Estimated by a model fitted to DFT

Crystal  Symmetry  Case  Functional  Remark  Result
alpha-Al2O3  R-3c  Ca on Al's site next to In on Al's site  ML-estimated HSE06 hybrid DFT  -  binding energy Eb (isolated defects minus complex) for (Ca_Al-In_Al)× formed from Ca_Al× + In_Al× 0.15 eV
SiC  P63mc  Ru migration by the vacancy mechanism, 4H, on Si's site, paired with a vacancy of Si, charge +4  ML-estimated r2SCAN meta-GGA  -  migration barrier 5.15 eV
zincite (ZnO)  -  Ag on the Zn site neighboring interstitial Cr (Ag_Zn–Crᵢ)  ML-HSE06 hybrid DFT  -  binding energy Eb (isolated defects minus complex) for EF = Ev + Eg/2 1.71 eV
bixbyite In₂O₃  -  Be on the In site neighboring interstitial Li (Be_In–Liᵢ)  ML-predicted HSE06 hybrid DFT  -  binding energy Eb (isolated defects minus complex) for (Be_In-Liᵢ)× formed from Be_In′ + Liᵢ• 0.98 eV
ZrO₂  P4₂/nmc, tetragonal  interstitial Ta diffusion, tetragonal, charge state +2  ML-HSE06 hybrid DFT  -  migration barrier 2.15 eV
wurtzite BeO  -  Ga on the O site neighboring interstitial K (Ga_O–Kᵢ)  estimated HSE06 hybrid DFT  -  binding energy Eb (isolated defects minus complex) for (Ga_O-Kᵢ)× formed from Ga_O′ + Kᵢ• 1.48 eV
rhombohedral LaAlO₃  R3̄c, rhombohedral  Sr on the La site neighboring Ti on the La site (Sr_La–Ti_La)  ML-HSE06 hybrid DFT  shallow levels aren't counted  trap depth Ec − Et (0/+1) 5.04 eV
wurtzite GaN  P63mc  Be on Ga's site next to Si on N's site  estimated HSE06 hybrid DFT  -  binding energy Eb (isolated defects minus complex) for (Be_Ga-Si_N)•••••• formed from Be_Ga× + Si_N••••• + h⁺ 4.28 eV
c-Si  -  substitutional Au dopant neighboring a substitutional Sn dopant (Au_Si–Sn_Si)  surrogate HSE06 hybrid DFT  -  binding energy Eb (isolated defects minus complex) for (Au_Si-Sn_Si)′ formed from Au_Si′ + Sn_Si× 0.23 eV
low quartz (SiO₂)  -  Sn on the Si site neighboring a vacant O site (Sn_Si–Va_O)  ML-estimated HSE06 hybrid DFT  -  binding energy Eb (isolated defects minus complex) for neutral pair from neutral constituents 1.89 eV
zinc blende AlAs  F4̄3m, cubic  Hf on the Al site neighboring interstitial Cr (Hf_Al–Crᵢ)  estimated HSE06 hybrid DFT  shallow levels aren't counted  trap depth Ec − Et (0/+1) 0.3 eV
ZnTe  F4̄3m, cubic  interstitial Mn diffusion, zinc-blende, charge state +2  surrogate r2SCAN meta-GGA  -  migration barrier 0.61 eV
polar orthorhombic HfO₂  Pca2₁, orthorhombic  B on the Hf site neighboring Si on the Hf site (B_Hf–Si_Hf)  estimated HSE06 hybrid DFT  shallow levels aren't counted  trap level Et − Ev (-5/-3) 5.7 eV
InGaZnO₄  P2/m, monoclinic  B on the In site neighboring Se on the O site (B_In–Se_O), an ordered alloy  ML-predicted HSE06 hybrid DFT  -  binding energy Eb (isolated defects minus complex) for (B_In-Se_O)•••• formed from B_In× + Se_O•••• 2.39 eV
CaF2  Fm-3m  Bi migration by the interstitial mechanism, fluorite-type, charge -1  ML-predicted r2SCAN meta-GGA  -  migration barrier 0.93 eV
diamond-cubic Ge  Fd-3m  Mo on Ge's site next to Zn on Ge's site  ML-estimated HSE06 hybrid DFT  -  binding energy Eb (isolated defects minus complex) for neutral pair from neutral constituents 2.24 eV
Si₂N₂O  Cmc2₁, orthorhombic  interstitial Mn diffusion, orthorhombic, charge state +2  ML-HSE06 hybrid DFT  -  migration barrier 0.39 eV
beta-Ga2O3  C2/m  B on Ga's site next to interstitial H  surrogate HSE06 hybrid DFT  -  binding energy Eb (isolated defects minus complex) for (B_Ga-Hᵢ)• formed from B_Ga× + Hᵢ• 0.57 eV
alpha-quartz GeO₂  -  La on the Ge site neighboring Y on the Ge site (La_Ge–Y_Ge)  ML-predicted HSE06 hybrid DFT  -  binding energy Eb (isolated defects minus complex) for (La_Ge-Y_Ge)′′ formed from La_Ge′ + Y_Ge′ -0.38 eV
Rh  Fm3̄m, cubic  migration of the F_Rh–Va_Rh pair, fcc  ML-estimated r2SCAN meta-GGA  -  migration barrier 1.05 eV
AlN  P6₃mc, hexagonal  migration of the Cd_Al–Va_Al pair, wurtzite, charge state -4  ML-predicted r2SCAN meta-GGA  -  migration barrier 2.37 eV
HfZrO₄  Pc, monoclinic  Ga on the Zr site neighboring Ta on the Hf site (Ga_Zr–Ta_Hf), an ordered alloy  ML-predicted HSE06 hybrid DFT  -  binding energy Eb (isolated defects minus complex) for (Ga_Zr-Ta_Hf)′ formed from Ga_Zr′ + Ta_Hf× 0.12 eV
C  Fd-3m  Si on C's site next to interstitial Ni  estimated HSE06 hybrid DFT  -  binding energy Eb (isolated defects minus complex) for (Si_C-Niᵢ)′ formed from Si_C× + Niᵢ′ 0.53 eV
tungstenite (WS₂)  P6₃/mmc, hexagonal  N on the S site neighboring Se on the S site (N_S–Se_S)  ML-estimated HSE06 hybrid DFT  shallow levels aren't counted  trap depth Ec − Et (-1/0) 1.35 eV